At the ML-DFT-r2SCAN level, Ti3Ga on 4H-SiC(0001) shows an interface energy of 0.42 J/m².
At the ML-DFT-r2SCAN level, crystalline Ni3Al/HfO2, interfacial oxygen 2 nm⁻² (remark: a learned potential made the glass) shows a unrelaxed work of separation of 2.50 J/m².
According to ML-DFT-r2SCAN, BaAg2In (R-3m) has a bulk modulus of 39.3 GPa.
According to ML-r2SCAN+rVV10, Zn (0001) in contact with TiSi-terminated Ti5Si3 (10−11) (remark: this method failed a lab check) has a work of separation of 2.40 J/m².
According to ML-r2SCAN+rVV10, Ca16Cr3MoS4N16 (P21/c) has a predicted band gap of 1.15 eV.
At the ML-r2SCAN with HSE06 band edges level, TiCu2Al on AlN (0001) (remark: this method failed a lab check) shows an electron barrier of 2.53 eV.
According to ML-r2SCAN+rVV10, the orthorhombic Y4C5 (010)/tetragonal NiF2 (100) interface (remark: this method failed a lab check) has a work of separation of 2.12 J/m².
At the ML-DFT-r2SCAN level, NiAl on AlGaSb2 (110) shows an interface energy of 1.15 J/m².
According to ML-r2SCAN+rVV10, BiAl2S4 (P4/nnc) (at 300 K) has an isotopically pure lattice thermal conductivity of 5.5 W/(m K).
At the ML-DFT-r2SCAN level, Ag7PS6 (P213, #198) shows a hole mass of 4.6 m_e.
At the ML-RPBE level, the (102) facet of molybdenum diphosphide (Pnma, #62) shows an adsorption energy of CO by RPBE of -0.95 eV.
At the ML-r2SCAN+rVV10 level, Ca4I5Sb (C2/m, #12) shows a shear modulus of 12.3 GPa.
According to ML-DFT-r2SCAN, the (121) facet of GaO24Sc7Y8 (P-1, #2) has a surface energy of 1.31 J/m².
According to ML-DFT-r2SCAN, VSi2 on 3C-SiC(001) has an interface energy of 2.66 J/m².
According to ML-r2SCAN+rVV10, Ca4Cl5Sb (C2/m, #12) has an electron effective mass of 0.57 electron masses.
At the ML-DFT-r2SCAN level, amorphous Si17As27Se56 (remark: a learned potential made the glass) shows a static dielectric constant of 7.9.
According to ML-DFT-r2SCAN, the (Li_Sr + Sr_Li) defect complex in Hf2LiSr6Tl3 (P1, #1) (charge: 0) has an energy to exchange two nearby atoms of 0.44 eV.
At the ML-HSE06 + spin-orbit coupling level, the AlAs/Al0.8125Ga0.1875As0.875P0.125 interface on Si0.78125Ge0.21875(001) (remark: this method failed a lab check) shows an electron barrier from the first layer into the second of 0.09 eV.
At the ML-r2SCAN+rVV10 level, Br10CsRe3 (Pnnn, #48) shows an electron effective mass of 19.1 electron masses.
At the ML-DFT-r2SCAN level, the (10-11) facet of As4B6Cr5Ta2Ti (P63/mmc, #194) shows a work function of 4.57 eV.
According to ML-DFT-r2SCAN, AuIrSr4 (P4/mmm, #123) has a predicted band gap of 0.00 eV.
At the ML-r2SCAN+rVV10 with HSE06 band edges level, monolayer WSi2N4 on Ni(111) (remark: this method failed a lab check) shows an electron barrier of 0.78 eV.
At the ML-DFT-r2SCAN level, Ca on InAlAs2(110) shows an interface energy of -2.92 J/m².
At the ML-r2SCAN+rVV10 with HSE06 band edges level, substitutional lithium on the calcium site in Ba2CaTe3 (P-3m1, #164) (in the growth limit that most favours this defect) (remark: further charges may be stable) shows a formation energy with Fermi level in mid gap of 0.46 eV.